Estimates for ideal, clean interfaces

{"compound": "RbHoS2(10-14) [R-3m] covered by BiCuS2(001) [Pnma]", "method": "surrogate r2SCAN+rVV10", "work of separation [J/m²]": 0.52}
{"compound": "La2O2Te(102) [I4/mmm] covered by Bi3Se4(0001) [R-3m]", "method": "surrogate r2SCAN+rVV10", "remark": "this method failed a lab check: work of separation", "work of separation [J/m²]": 0.38}
{"compound": "I4/mcm Cr5B3(101) on P63/mcm Hf5Si3(10-10)", "method": "surrogate r2SCAN+rVV10", "work of separation [J/m²]": 4.87}
{"compound": "ScAlN2(010) [Pmc21] [wurtzite (10-10)] covered by BeSe(100) [F-43m]", "method": "surrogate r2SCAN+rVV10", "work of separation [J/m²]": 2.57}
{"compound": "MgO2H2(0001) [P-3m1] covered by ScCl3(0001) [R-3]", "method": "surrogate r2SCAN+rVV10", "work of separation [J/m²]": 0.21}
{"compound": "CoAl(110) in contact with β-YF3-structured YF3(010)", "method": "surrogate r2SCAN+rVV10", "remark": "this method failed a lab check: a work of adhesion's change between two substrates", "work of separation [J/m²]": 0.31}
{"compound": "Pd(001) in contact with ilmenite-structured MgTiO3(10−14)", "method": "surrogate r2SCAN+rVV10", "remark": "this method failed a lab check: a work of adhesion's change between two substrates", "work of separation [J/m²]": 1.12}
{"compound": "Bi2Al4O9(010) [Pbam] covered by Nd2S3(101) [Pnma]", "method": "surrogate r2SCAN+rVV10", "work of separation [J/m²]": 0.48}